Surrogate-model predictions

The Mg-on-Hf substitution and substitutional Lu on the Hf site on neighbouring sites in monoclinic HfO2 was studied in surrogate HSE06, where its neutral binding energy equals 0.86 eV.